ML-r²SCAN+rVV10 with HSE06 band edges predicts that tin(100)/Sn-terminated orthorhombic perovskite-structured calcium stannate (010) has an n-type SBH of 1.14 eV.
ML-r²SCAN+rVV10 with HSE06 band edges gives V(110) on PbF2(110) (fluorite structure) an n-type SBH of 2.11 eV.
ML-r²SCAN+rVV10 with HSE06 band edges gives tin(100)/monoclinic tungsten trioxide-structured tungsten trioxide (001) an n-type SBH of 0.21 eV.
ML-r²SCAN+rVV10 with HSE06 band edges gives cobalt aluminide (110)/β-YF3-structured yttrium fluoride (001) an n-type SBH of 3.98 eV.